Neural-network predictions for real and hypothetical materials (not first-principles results):

With ML-r²SCAN, we obtain for K₂LaZrAl₆Zn₈Cu₁₃ (C2, no. 5) a resistivity ρ at 300 K of 31.2 μΩ cm.